Li2ScSbS4 in R-3c
functional: ML-r2SCAN
mh*: 0.5 m0

K3Nd(PO4)2 in P21/m
functional: ML-r2SCAN
mh*: 11 m0

BaMgPH in P3m1
functional: ML-r²SCAN+rVV10
mh*: 1.0 m0

Rb₂PuF₅Cl in I4mm
functional: ML-r²SCAN+rVV10
mh*: 19 m0

Sr₃Mg₆ReAg₅O₁₅ in C2/m
functional: ML-r2SCAN
mh*: 1.8 m0

In4Cr2O9 in P-3c1
functional: ML-r²SCAN+U
mh*: 7 m0

CdInTlTe2S2 in P21/c
functional: ML-r²SCAN+rVV10
mh*: 0.7 m0

K₂NaAlBr₆ in Fm3̄m
functional: ML-r²SCAN+rVV10
mh*: 1.6 m0

CaZrN₂ in R3̄m
functional: ML-r²SCAN, averaged at 300 K, over all directions
avg. mh*: 0.5 m0

CuNiO₂ in C2/m
functional: ML-r²SCAN+U
mh*: 1.9 m0

LaCe₂CaO₈ in Pmmm
functional: ML-r²SCAN+U
mh*: 2.5 m0

AgPTeO6 in P-31c
functional: ML-r2SCAN
mh*: 1.9 m0